Estimates, from a fitted model

ML-estimated band gap [eV]
BeRh2O4: 2.17
In₅Ge₀.₇Sn₀.₃Sb₃Te: 0.25
Pt₂FeTaO₆: 1.46
Mg₂ZnSi₂Se₇: 2.90
Be₂.₈Ni₁.₂TeO₇: 3.63
Tl₂TeSe₃: 1.13
K₂YAlSi₄O₁₂: 7.07
H₆PdC₄S₆: 2.36
CsCu₂SeS₆: 1.93
KYSe₂: 3.27
BaSiHgSe₄: 2.71
As₂BaNa₄: 1.12
Ba₃Nd₃FeS₇F₄: 1.78
RbAlSe₃: 2.28
Ca₂CdSeO₆: 3.90
Pb₂Br₀.₀₆S₀.₉₄O₅ [C2/m, monoclinic]: 4.14